Estimated by a model fitted to DFT

| Compound | Space group | Case | Theory | Result |
|---|---|---|---|---|
| α-quartz SiO2 | - | oxygen vacancy paired with a carbon atom at an interstitial site | surrogate HSE06 | reaction energy gain for v_O(0) + C_i(+1) → v_O–C_i(+1) 2.08 eV |
| 3C-SiC | F-43m | Ti occupying one C site directly beside Zn on the C sublattice | surrogate HSE06 | fixed-charge binding energy for Ti_C(+1) + Zn_C(0) → Ti_C–Zn_C(+1) 1.39 eV |
| anatase (TiO2) | - | complex of Si occupying one Ti site and a vacancy on the Ti sublattice at nearest-neighbour separation | surrogate HSE06 | binding energy (positive if they attract) (Fermi level at mid-gap) 0.56 eV |
| monoclinic HfO2 | - | Hf vacancy with interstitial Cu as its nearest neighbour | ML-predicted HSE06 | binding energy with pair and constituents neutral 6.87 eV |
| monoclinic ZrO2 | - | complex of an Ag_Zr substitution and a Ni_i interstitial | estimated HSE06 | neutral binding energy 4.73 eV |
| wurtzite AlN | - | complex of boron on the aluminum site and sodium substituting for aluminum | ML-predicted HSE06 | binding energy of the 0 complex 0.9 eV |
| InGaZnO4 | P2/m | Na on In's site next to interstitial N, an ordered alloy | estimated HSE06 | binding energy at E_F = mid-gap 2.23 eV |
| β-Si3N4 | - | C on the N site next to Mg at a Si site | ML-HSE06 | energy gain upon C_N(-1) + Mg_Si(-2) → C_N–Mg_Si(-3) -2.08 eV |